Rough figures, taken from calculations and perturbed at random

Compound  Symmetry  Case  Theory  Remark  Result
alpha-Al2O3  R-3c  F_O-V_Al complex  approximate HSE06  the host may rearrange around F_O–v_Al(+1)  transition level below conduction band (+1/0) 6.99 eV
wurtzite AlN  P63mc  Ga_Al substitution next to a H atom at an interstitial site  approximate HSE06  -  +1/-1 level below the conduction band minimum 2.3 eV
monoclinic HfO2  -  Ti on the Hf site next to a vacancy on the O site  approximate HSE06  -  transition level below conduction band (0/-1) 1.28 eV